1. tetragonal Se4 Si1 Ti1 (space group I-4, No. 82): ML-HSE predicted band gap with spin-orbit coupling 1.78 eV
2. monoclinic Au6 Cu1 Rh4 Ti1 Zr4 (space group P2, No. 3): ML-r²SCAN rms Fermi velocity 3.49 ×10⁵ m/s
3. orthorhombic Ag1 Br5 K2 Pb1 (space group Cmc2_1, No. 36): ML-r²SCAN+rVV10 cohesive energy with spin-orbit coupling 2.81 eV/atom
4. junction between Al0.5625Ga0.4375As0.75P0.25 and Zn0.3125Mg0.6875S0.875Te0.125 grown on GaAs0.125P0.875(110): ML-HSE06 + spin-orbit coupling predicted first layer's gap 1.51 eV
5. triclinic As3 H5 N1 O10 Sm1 (space group P-1, No. 2): ML-r²SCAN+rVV10 bulk over shear modulus 1.82
6. (110)-oriented trirutile MgTa2O6 surface: ML-r²SCAN+U filled surface states above valence top 0.440 eV
7. rhombohedral Ca1 O3 Pt1 (space group R3c, No. 161): ML-r²SCAN largest longitudinal d 8.6 pC/N
8. (111)-oriented tetragonal Ir1 P1 Rh1 surface (space group P4/nmm, No. 129): ML-r²SCAN tensile surface stress averaged over directions 2.83 N/m
9. CaNiIn (space group P63/mmc): ML-r²SCAN Debye temperature 238 K
10. RbBr (space group Fm-3m): ML-r²SCAN Young's modulus 17.1 GPa
11. Ba2ZrSnO6 (space group Fm-3m): ML-r²SCAN shifted to the HSE06 gap efficiency of an ideal solar cell 0.5 μm thick by direct absorption 0.0 %
12. cubic Ge1 Sb1 (space group Fm-3m, No. 225), lanthanum-for-germanium substitution: ML-r²SCAN+rVV10 with HSE06 band edges (remark: further charges may be stable) transition level below conduction band (+1/0) 0.14 eV